Formula & Theory & Remark & Electron barrier [eV] \\
\hline
HfRu (111) (Pm-3m)/PdS (001) (P42/m) Schottky contact & ML-r²SCAN+rVV10 with HSE06 band edges & this method failed a lab check & -0.16 \\